| formula | functional | interfacial energy γ [J/m²] |
|---|---|---|
| TaC–GaSb(110) interface | ML-DFT (r2SCAN) | 1.43 |
| NbO–Si(001) interface, with interfacial P | ML-DFT (r2SCAN) | -0.25 |
| Rh2Ge–AlAs(110) interface | ML-DFT (r2SCAN) | 0.60 |
| WGe2 on AlAs(110) | ML-DFT (r2SCAN) | 1.40 |
| SrGe–AlGaN2(10-10) interface | ML-DFT (r2SCAN) | 1.19 |
| IrSn2–Si(001) interface, with interfacial Hf | ML-DFT (r2SCAN) | 0.57 |
| Pt5Ga3–CdTe(001) interface | ML-DFT (r2SCAN) | 0.71 |
| ErBi–InAlAs2(001) interface | ML-DFT (r2SCAN) | -0.08 |
| BeCu–Si(111) interface, with interfacial Mg | ML-DFT (r2SCAN) | 0.83 |
| EuSi2–Si(001) interface, with interfacial Zn | ML-DFT (r2SCAN) | 1.02 |
| Ti3SiC2–AlGaSb2(001) interface | ML-DFT (r2SCAN) | -0.23 |
| AuGa2–CdS(000-1) interface | ML-DFT (r2SCAN) | 0.37 |
| PdAs2–Si(001) interface | ML-DFT (r2SCAN) | 0.73 |
| Zr3Ga2–CdZnTe2(110) interface | ML-DFT (r2SCAN) | 0.31 |
| Ni2Ge–Cd2SeTe(001) interface | ML-DFT (r2SCAN) | 1.11 |
| ScAg4–InAs(110) interface | ML-DFT (r2SCAN) | 0.16 |